Surrogate-model predictions

With surrogate r2SCAN+rVV10, we obtain for Yb(111) [Fm-3m]/CaPtO3(010) [Cmcm] (remark: this method failed a lab check: work of separation) a W_sep of 5.26 J m-2.
Calculations on PtSi(011) [Pnma]/AlTi4N3(0001) [P63/mmc] with surrogate r2SCAN+rVV10 yield a W_sep of 4.14 J m-2.
Calculations on Bi2Ir2O7(110) [Fd-3m]/Nb3Ge(110) [Pm-3n] with surrogate r2SCAN+rVV10 yield a W_sep of 5.12 J m-2.
With surrogate r2SCAN+rVV10, we obtain for CoB(210) [Pnma]/TbMg(110) [Pm-3m] a W_sep of 3.2 J m-2.
With surrogate r2SCAN+rVV10, we obtain for Ge4As2Te7(0001) [R-3m]/MgI2(0001) [P-3m1] a W_sep of 0.23 J m-2.
With surrogate r2SCAN+rVV10, we obtain for MgO(110) covered by La(111) (remark: this method failed a lab check: a work of adhesion's change between two substrates) a W_sep of 1.96 J m-2.
With surrogate r2SCAN+rVV10, we obtain for RhSi(110) [P213]/CsPbF3(100) [Pm-3m] (remark: this method failed a lab check: work of separation) a W_sep of 0.67 J m-2.
Calculations on WTe2(001) [Pmn21]/ZnV2O6(001) [C2/m] with surrogate r2SCAN+rVV10 (remark: this method failed a lab check: work of separation) yield a W_sep of 0.21 J m-2.
Calculations on Lu(0001) [P63/mmc]/Nb2Se(001) [C2/m] with surrogate r2SCAN+rVV10 yield a W_sep of 2.31 J m-2.
Calculations on Pm-3m YB6(110) on R-3m SrZrN2(10-14) with surrogate r2SCAN+rVV10 (remark: this method failed a lab check: work of separation) yield a W_sep of 1.77 J m-2.
With surrogate r2SCAN+rVV10, we obtain for PbI2(0001) [P63mc]/CsPbCl3(100) [Pm-3m] a W_sep of 0.22 J m-2.
Calculations on SiGe(110) [F-43m]/ZnS(100) [F-43m] with surrogate r2SCAN+rVV10 yield a W_sep of 1.3 J m-2.
With surrogate r2SCAN+rVV10, we obtain for P63/mmc Nb2AlC(0001) on P-4m2 HgCdTe2(100) [zincblende (110)] (remark: this method failed a lab check: work of separation) a W_sep of 2.54 J m-2.
With surrogate r2SCAN+rVV10, we obtain for YbSi2(11-20) [P6/mmm]/Ni3Sn4(20-1) [C2/m] a W_sep of 2.07 J m-2.
Calculations on WSi2(110) [I4/mmm]/CoB(001) [Pnma] with surrogate r2SCAN+rVV10 yield a W_sep of 4.13 J m-2.
Calculations on Pnma ZrGe(110) on P21/c Ca3WO6(010) with surrogate r2SCAN+rVV10 (remark: this method failed a lab check: work of separation) yield a W_sep of 2.1 J m-2.
Calculations on HfSiS(001) [P4/nmm]/BaZnOS(011) [Cmcm] with surrogate r2SCAN+rVV10 (remark: this method failed a lab check: work of separation) yield a W_sep of 0.39 J m-2.
Calculations on ScPt(110) [Pm-3m]/TiB2(10-12) [P6/mmm] with surrogate r2SCAN+rVV10 yield a W_sep of 3.17 J m-2.
Calculations on I41md NbAs(001) on P63/mmc Mo2GaC(0001) with surrogate r2SCAN+rVV10 yield a W_sep of 4.98 J m-2.
With surrogate r2SCAN+rVV10, we obtain for P6/mmm HfB2(11-20) on Fm-3m KF(100) (remark: this method failed a lab check: work of separation) a W_sep of 0.89 J m-2.
With surrogate r2SCAN+rVV10, we obtain for KZnF3(110) [Pm-3m]/CaI2(0001) [P-3m1] a W_sep of 0.22 J m-2.
With surrogate r2SCAN+rVV10, we obtain for Pm-3m TiTc(111) on C2/c YNbO4(22-1) (remark: this method failed a lab check: work of separation) a W_sep of 1.69 J m-2.
With surrogate r2SCAN+rVV10, we obtain for ZrRu(100) [Pm-3m]/Cs2TeBr6(111) [Fm-3m] (remark: this method failed a lab check: work of separation) a W_sep of 1.93 J m-2.
Calculations on Ir3Si(101) [I4/mcm]/MgF2(101) [P42/mnm] with surrogate r2SCAN+rVV10 (remark: this method failed a lab check: work of separation) yield a W_sep of 0.71 J m-2.
With surrogate r2SCAN+rVV10, we obtain for NdTe(100) [Fm-3m]/ZrS(001) [P4/nmm] a W_sep of 0.76 J m-2.
Calculations on Al2O3(100) [C2/m]/GeS(100) [Pnma] with surrogate r2SCAN+rVV10 yield a W_sep of 0.4 J m-2.
Calculations on MgAu(110) [Pm-3m]/LaGaO3(001) [Pnma] with surrogate r2SCAN+rVV10 (remark: this method failed a lab check: work of separation) yield a W_sep of 1.49 J m-2.
Calculations on P63/mmc Tc(0001) on P6/mmm NbAu2(10-10) with surrogate r2SCAN+rVV10 yield a W_sep of 5.24 J m-2.
Calculations on V(110) [Im-3m]/WS2(0001) [P63/mmc] with surrogate r2SCAN+rVV10 (remark: this method failed a lab check: work of separation) yield a W_sep of 1.72 J m-2.
Calculations on ScPt(110) [Pm-3m]/Be(0001) [P63/mmc] with surrogate r2SCAN+rVV10 yield a W_sep of 2.82 J m-2.
Calculations on MoC(11-20) [P-6m2]/NbAs(001) [I41md] with surrogate r2SCAN+rVV10 yield a W_sep of 4.62 J m-2.
With surrogate r2SCAN+rVV10, we obtain for NbAs2(20-1) [C2/m]/Pd(100) [Fm-3m] a W_sep of 3.39 J m-2.